Estimated by a model fitted to DFT

## HfZrO4, +2 state of diffusing Cu interstitials, ordered ferroelectric
ML-estimated HSE06 results
rate-limiting migration barrier: 1.76 eV

## In2O3 (Ia-3), vacancy-mediated C_O (V_O partner) in the 0 charge state, bixbyite
ML-estimated r2SCAN results
migration barrier: 1.93 eV

## BAs (F-43m), Zr_i(+4), zinc-blende
ML-estimated HSE06 results
migration barrier: 2.85 eV

## Ge (Fd-3m), Si migration by the interstitial mechanism, diamond-cubic, charge +2
estimated r2SCAN results
kinetic barrier to long-range diffusion: 1.03 eV

## SiC (P63mc), Lu_int carrying total charge +3, 4H
ML-estimated r2SCAN results
migration barrier: 2.45 eV

## Sc2O3 (Ia-3), Pt interstitial with charge +2, bixbyite
surrogate HSE06 results
energy barrier for diffusion (excluding formation): 1.86 eV

## Al2O3 (C2/m), migration of interstitial Re, θ-phase, charge +2
estimated r2SCAN results
migration barrier: 1.18 eV

## GeO2, interstitial Y atoms in charge state +3, α-quartz
ML-HSE06 results
energy barrier for diffusion (excluding formation): 0.54 eV

## BN, diffusing K interstitials in charge state +1, hexagonal
estimated r2SCAN results
migration energy: 0.29 eV

## MoS2 (P63/mmc), Bi migration by the interstitial mechanism, bulk 2H, charge +1
estimated r2SCAN results
migration energy: 1.16 eV

## Au (Fm-3m), Nb_Au-V_Au pair, fcc
ML-predicted r2SCAN results
migration barrier: 0.95 eV

## TiO2, interstitial Se atoms [0], rutile
surrogate HSE06 results
migration barrier: 1.1 eV

## hafnon, HfSiO4, Fe(i)^+2
ML-HSE06 results
long-range migration barrier: 0.56 eV

## ZrO2 (P21/c), migration of interstitial Ta, monoclinic, charge 0
estimated r2SCAN results
migration barrier: 2.56 eV

## CdTe, interstitial N atom carrying total charge +1, zinc-blende
ML-predicted HSE06 results
rate-limiting migration barrier: 1.02 eV

## gallium arsenide (F-43m, No. 216), vanadium hopping between interstitial positions, zinc-blende, 1+ charge state
ML-estimated DFT-HSE06 results
migration barrier: 0.94 eV